Estimates for ideal, clean interfaces

ML-estimated r2SCAN+rVV10 gives trigonal Ag2F (10-10)/hexagonal YGa2 (11-20) an ideal work of separation (W_sep) of 2.44 J/m^2.

ML-estimated r2SCAN+rVV10 gives orthorhombic CaTi2O4 (001)/hexagonal Be (10-11) an ideal work of separation (W_sep) of 1.8 J/m^2.

ML-estimated r2SCAN+rVV10 gives rhombohedral NaInS2 (10-14)/cubic RbBr (100) an ideal work of separation (W_sep) of 0.28 J/m^2.

ML-estimated r2SCAN+rVV10 gives hexagonal Zn (0001)/MAX-phase Ti2GaN (0001) an ideal work of separation (W_sep) of 3.36 J/m^2.

ML-estimated r2SCAN+rVV10 gives I4/mmm La2BiO2(101) on P4/mmm Sr2Nb5O9(001) an ideal work of separation (W_sep) of 0.97 J/m^2.

ML-estimated r2SCAN+rVV10 gives Cmcm CrB(010) on I4/mmm Bi2O2Se(103) (remark: this method failed a lab check: work of separation) an ideal work of separation (W_sep) of 2.37 J/m^2.

ML-estimated r2SCAN+rVV10 predicts that rock-salt CdO (100)/tetragonal SnO2 (110) has an ideal work of separation (W_sep) of 1.59 J/m^2.

ML-estimated r2SCAN+rVV10 gives P-3m1 Ti2O(01-11) on Pnma BeAl2O4(100) (remark: this method failed a lab check: work of separation) an ideal work of separation (W_sep) of 2.3 J/m^2.